Zn<sub>4</sub>PtSc (Pmma, No. 51) by ML-r²SCAN -> bare plasma frequency ω<sub>pl</sub> 4.27 eV
ordered Zn<sub>2</sub>Ga<sub>2.5</sub>Al<sub>0.5</sub> (P-1, No. 2) by ML-r²SCAN -> bulk modulus B 69 GPa
Ba3Mg2Ga4 (C2/m), (131) surface by ML-RPBE -> RPBE-calculated hydrogen adsorption energy ΔE_H* -0.39 eV
amorphous Si64Ti25Y11 oxide by ML-HSE (remark: a learned potential made the glass) -> predicted electronic gap counting tail states 4.69 eV
Co<sub>4</sub>FeTiSi<sub>2</sub> (P4/mmm, No. 123) by ML-r²SCAN -> bulk modulus B 225 GPa
TiNF (100) (P2<sub>1</sub>/c, No. 14) by ML-r²SCAN+rVV10 -> IP 7.08 eV
HfIr<sub>3</sub> on a ZnSe (001) substrate by ML-r²SCAN -> γ<sub>int</sub> 0.83 J/m²
Hf3Ir2ScInSb2 (Imm2), (051) surface by ML-r²SCAN -> γ<sub>surf</sub> 1.79 J/m²
W<sub>15</sub>Pt<sub>4</sub>PdNb<sub>9</sub>Ca<sub>7</sub> (Cm, No. 8) by ML-r²SCAN -> bare plasma frequency ω<sub>pl</sub> 2.55 eV
C₆H₆Br₂Cl₂AuN₄ (P2₁/c) by ML-r²SCAN+rVV10 -> electron effective mass m* 5.3 mₑ
ZrSi on an InAlAs<sub>2</sub> (110) substrate by ML-r²SCAN -> γ<sub>int</sub> 0.78 J/m²
W<sub>2</sub>La<sub>3</sub>CO<sub>11</sub>F<sub>3</sub> (P-62m, No. 189) by ML-r²SCAN -> electron effective mass m* 5.6 mₑ
Zn<sub>2</sub>BeP<sub>6</sub> (100) (Pna2<sub>1</sub>, No. 33) by ML-r²SCAN+rVV10 -> γ<sub>surf</sub> 0.77 J/m²
PtZnF<sub>6</sub> (R-3, No. 148), Hf atom occupying a F lattice site (Hf<sub>F</sub>) by ML-HSE (remark: further charges may be stable) -> (+/0) donor level above the valence band 2.17 eV
InAgBa<sub>4</sub> (C2/c, No. 15) by ML-r²SCAN -> bare plasma frequency ω<sub>pl</sub> 1.60 eV
SnNiS<sub>2</sub> (Pmna, No. 53) by ML-HSE -> predicted E<sub>gap</sub> 0.98 eV
Cu (001)/LiF (110) interface by ML-r²SCAN+rVV10 with HSE06 band edges -> n-SBH 5.94 eV
InSr<sub>2</sub>SbSe<sub>5</sub> (Cmc2<sub>1</sub>, No. 36) by ML-HSE -> predicted E<sub>gap</sub> 1.48 eV
P6/mmm NbB2(10-11) on I4/mcm TiSb2(110) by ML-r²SCAN+rVV10 (remark: this method failed a lab check) -> interfacial work of separation 2.14 J/m²
AgNiGaF6 (P-31c) by ML-r²SCAN+U -> bulk modulus B 60 GPa
Cs<sub>2</sub>ZrCl<sub>6</sub> (110)/FeSi (110) interface by ML-r²SCAN+rVV10 (remark: this method failed a lab check) -> interfacial work of separation 0.30 J/m²
a-Hf<sub>0.44</sub>Mg<sub>0.33</sub>Si<sub>0.23</sub>O<sub>0.668</sub>N<sub>0.668</sub> by ML-r²SCAN+rVV10 (remark: a learned potential made the glass) -> formation energy relative to the pure elements -2.33 eV/atom
a-SiO<sub>2</sub>/(Th,Zr)O<sub>x</sub>/a-HfO<sub>2</sub> (Th:Zr = 75:25 in the interlayer) by ML-r²SCAN (remark: a learned potential made the glass; this method failed a lab check; the HfO2 is largely crystalline) -> gate threshold voltage shift -0.334 V
SB<sub>2</sub>O<sub>6</sub> (001) (P2<sub>1</sub>, No. 4) by ML-r²SCAN+U+rVV10 -> IP 8.99 eV
Zr<sub>6</sub>FeAl<sub>2</sub> on a Ge (100) substrate by ML-r²SCAN -> γ<sub>int</sub> -0.45 J/m²
HgBaTe<sub>2</sub> (I4/mcm, No. 140) by ML-r²SCAN+rVV10 -> heat of formation -1.12 eV/atom
Sr<sub>3</sub>OIr<sub>8</sub> (P-4m2, No. 115) by ML-r²SCAN, from the Fermi surface -> average plasma frequency ω<sub>p</sub> 3.21 eV
SrY<sub>3</sub>O<sub>6</sub> (1-10) (P-1, No. 2) by ML-r²SCAN+U+rVV10 -> IP 5.25 eV
Cu2MgSiS4 (I-42m), S vacancy by ML-HSE (remark: further charges may be stable) -> (0/-) acceptor level above the valence band 2.25 eV
Ba3Cu2 (P-3m1) by ML-r²SCAN -> predicted E<sub>gap</sub> 0.00 eV
RuGe<sub>15</sub>C<sub>16</sub> (041) (Cm, No. 8) by ML-r²SCAN -> γ<sub>surf</sub> 1.83 J/m²
NaTaO<sub>3</sub>/K<sub>x</sub>Na<sub>1−x</sub>TaO<sub>3</sub> (x = 0.5), strained to LaAl<sub>0.75</sub>Sc<sub>0.25</sub>O<sub>3</sub> (001) by an ML model of a dielectric-dependent hybrid with spin–orbit coupling (remark: this method failed a lab check) -> VBM of NaTaO<sub>3</sub> relative to K<sub>0.5</sub>Na<sub>0.5</sub>TaO<sub>3</sub> -0.15 eV